{"compound": "C8H6Cd2I4N4", "space_group": "P21/c, no. 14", "method": "ML-r²SCAN", "high-frequency dielectric constant ε_∞ (r2SCAN)": 3.69}
{"compound": "C11H11BBr2O3S", "space_group": "P-1, no. 2", "method": "ML-HSE06", "predicted VBM–CBM gap [eV]": 4.21}
{"compound": "BiAlO3", "space_group": "R32, no. 155", "method": "ML-HSE06", "remark": "without LO-TO splitting", "maximum zone-center phonon frequency (no LO-TO splitting) [cm^-1]": 719}
{"compound": "K2HBr", "space_group": "Pnma, no. 62", "method": "ML-r2SCAN+rVV10", "hole effective mass [m0]": 7.0}
{"compound": "amorphous silicon boron yttrium oxide (B/(Si+B+Y) = 0.3, Y/(Si+B+Y) = 0.24)", "method": "ML-r2SCAN+rVV10", "remark": "a learned potential made the glass", "ρ [g/cm^3]": 3.02}
{"compound": "Ba3Hf6O9N4", "space_group": "P3, no. 143", "method": "ML-r²SCAN", "hole effective mass [m0]": 3.5}
{"compound": "CaV56Pd2Au10", "space_group": "Pnma, no. 62", "system": "(011) slab", "method": "ML-r²SCAN", "specific surface energy [J/m²]": 2.20}
{"compound": "Zr3Si2 on GaN (10-10)", "method": "ML-r²SCAN", "specific interfacial energy [J/m²]": 0.58}
{"compound": "Mg4RhIrSi2", "space_group": "P-6m2", "method": "ML-r²SCAN", "free-carrier plasma frequency [eV]": 5.14}
{"compound": "BaCd2Sb2", "space_group": "P63/mmc, no. 194", "method": "ML-r²SCAN", "elastic shear modulus [GPa]": 20.5}
{"compound": "P-6m2 WC(10-10) on Fm-3m Na2Te(111)", "method": "ML-r2SCAN+rVV10", "remark": "this method failed a lab check", "work of separation per unit area [J/m²]": 0.51}
{"compound": "LuZnSbO", "space_group": "P4/nmm, no. 129", "method": "ML-r²SCAN", "enthalpy of formation [eV atom⁻¹]": -1.82}
{"compound": "YBi3O6", "space_group": "P-1, no. 2", "system": "(221) slab, from the bulk band edges", "method": "ML-HSE06", "E_vac − E_VBM [eV]": 5.58}
{"compound": "NiSi2 (111)/ML BiOI", "method": "ML-r2SCAN+rVV10", "unrelaxed separation energy per unit area [J/m²]": 0.28}
{"compound": "Zr2FNi", "space_group": "P-62m, no. 189", "method": "ML-r²SCAN", "enthalpy of formation [eV atom⁻¹]": -1.32}
{"compound": "Au4Si3P5", "space_group": "P1, no. 1", "method": "ML-r²SCAN", "B_0 [GPa]": 97}
{"compound": "Rh2TiCr", "space_group": "I4/mmm, no. 139", "system": "(112) slab", "method": "ML-RPBE", "DFT (RPBE) adsorption energy for N* [eV]": -0.81}
{"compound": "BaSn3Te4", "space_group": "Pm, no. 6", "system": "neutral Te vacancy, Te-rich", "method": "ML-HSE06+D3", "energy of formation [eV]": 2.09}
{"compound": "Cs2KPa2O7", "space_group": "I4/mmm, no. 139", "system": "(103) slab", "method": "ML-r²SCAN", "specific surface energy [J/m²]": 0.53}
{"compound": "junction between β-(In0.25Ga0.75)2O3 and β-Ga2O3, strained to β-In2O3 (−201)", "method": "an ML model of a dielectric-dependent hybrid with spin–orbit coupling", "remark": "this method failed a lab check", "conduction-band offset (β-Ga2O3 minus β-In0.5Ga1.5O3) [eV]": -0.11}
{"compound": "RhCu2Mo", "space_group": "Immm, no. 71", "method": "ML-r2SCAN+rVV10", "enthalpy of formation [eV atom⁻¹]": 0.01}
{"compound": "Sc3InN4", "space_group": "C2, no. 5", "method": "ML-r²SCAN", "hole effective mass [m0]": 0.67}
{"compound": "MnSc2Hf2N5", "space_group": "C2/m", "method": "ML-r²SCAN", "predicted VBM–CBM gap [eV]": 0.00}
{"compound": "YbCs", "space_group": "Pm-3m, no. 221", "method": "ML-r²SCAN", "enthalpy of formation [eV atom⁻¹]": 0.04}